Predictions of a model fitted to DFT for possibly hypothetical materials (not first-principles results)

[ML-HSE06 + spin-orbit coupling] GaAs0.125Sb0.875/In0.5Ga0.5As0.625Sb0.375 on InAs0.25P0.75(001): estimated band gap E_g of GaAs0.125Sb0.875 = 0.62 eV
[ML-HSE06 + spin-orbit coupling] Al0.6875Ga0.3125P/In0.125Al0.625Ga0.25P on Al0.6875Ga0.3125P(001): estimated band gap E_g of Al0.6875Ga0.3125P = 2.23 eV
[ML-HSE06 + spin-orbit coupling] InxAl1−xAs (x = 0.625)/CdxMg1−xSe (x = 0.0625) heterostructure, coherently strained to (110)-oriented GaSb: estimated band gap E_g of In0.625Al0.375As = 0.68 eV
[ML-HSE06 + spin-orbit coupling] Ge/In0.4375Ga0.5625P on Si0.21875Ge0.78125(001): estimated band gap E_g of Ge = 0.73 eV
[ML-HSE06 + spin-orbit coupling] Hg0.625Zn0.375S0.8125Te0.1875/Zn0.0625Cd0.625Mg0.3125S heterostructure, coherently strained to (001)-oriented Zn0.0625Cd0.9375S: estimated band gap E_g of Hg0.625Zn0.375S0.8125Te0.1875 = 0.87 eV
[ML-HSE06 + spin-orbit coupling] In0.3125Al0.6875As0.375Sb0.625/CdS0.3125Se0.6875 on InAs(001): estimated band gap E_g of In0.3125Al0.6875As0.375Sb0.625 = 1.33 eV
[ML-HSE06 + spin-orbit coupling] Ge1−xSnx (x = 0.125)/Si0.15625Ge0.71875Sn0.125 heterostructure, coherently strained to (110)-oriented Ge0.9Sn0.1: estimated band gap E_g of Ge0.875Sn0.125 = 0.260 eV
[ML-HSE06 + spin-orbit coupling] CdS/AlAs0.8125P0.1875 on In0.1875Al0.1875Ga0.625As(110): estimated band gap E_g of CdS = 2.01 eV
[ML-HSE06 + spin-orbit coupling] InxAl1−xP (x = 0.1875)/InxGa1−xAs (x = 0.375) heterostructure, coherently strained to (001)-oriented GaAs: estimated band gap E_g of In0.1875Al0.8125P = 2.00 eV
[ML-HSE06 + spin-orbit coupling] In0.1875Ga0.8125As/In0.0625Al0.9375P on In0.1875Al0.8125As(001): estimated band gap E_g of In0.1875Ga0.8125As = 0.93 eV
[ML-HSE06 + spin-orbit coupling] Hg0.4375Mg0.5625S0.375Se0.625/Hg0.375Cd0.625S0.875Te0.125 on MgSe0.875Te0.125(001): estimated band gap E_g of Hg0.4375Mg0.5625S0.375Se0.625 = 1.73 eV
[ML-HSE06 + spin-orbit coupling] InxAl1−xAs (x = 0.625)/InxAl1−xAs (x = 0.375) heterostructure, coherently strained to (001)-oriented Al0.125Ga0.875Sb: estimated band gap E_g of In0.625Al0.375As = 0.76 eV
[ML-HSE06 + spin-orbit coupling] In0.25Al0.0625Ga0.6875As/Al0.625Ga0.375As0.5P0.5 on GaAs(001): estimated band gap E_g of In0.25Al0.0625Ga0.6875As = 1.06 eV
[ML-HSE06 + spin-orbit coupling] InxAl1−xAs (x = 0.625)/HgxCd1−xS (x = 0.5) heterostructure, coherently strained to (001)-oriented InP: estimated band gap E_g of In0.625Al0.375As = 1.17 eV
[ML-HSE06 + spin-orbit coupling] aluminum phosphide/InxGa1−xN (x = 0.0625) heterostructure, coherently strained to (10−10)-oriented GaN: estimated band gap E_g of AlP = 2.18 eV
[ML-HSE06 + spin-orbit coupling] cadmium sulfide/InAs1−xPx (x = 0.9375) heterostructure, coherently strained to (110)-oriented InP: estimated band gap E_g of CdS = 2.08 eV